Surrogate-model predictions

When P on O's site next to Y on Hf's site in HfO2 in Pca21 is calculated with surrogate HSE06 (remark: shallow levels aren't counted), the transition level above valence band (+6/+4) is 1.54 eV.